Learned estimates of DFT results for known or invented materials.

We ran ML-r2SCAN on NaMgAsO4 (No. 62) and found that its electron Frohlich coupling is 2.09.
When RbK2In3F12 (No. 166) is calculated with ML-r2SCAN, the electron Frohlich coupling is 5.9.